Estimates, from a fitted model

For each compound: ML-estimated ionisation energy [eV]; ML-estimated Debye temperature [K]; ML-estimated thermal conductivity [W/(m K)]; ML-estimated bandgap [eV]
rubidium tribromide = 6.88, 112, 0.45, 2.44
Ba2Sr3CaSb3P = 3.14, 202, 0.9, 1.27
RbLa₄AuO₈ = 4.77, 333, 1.6, 2.55
Yb₆GeO₁₀ = 5.43, 398, 3.1, 4.24
Cu₆SnBr₃NO (Pm3̄m) = 5.46, 190, 0.78, 1.71
O₇Sn₂V₂ = 5.77, 543, 6.0, 1.70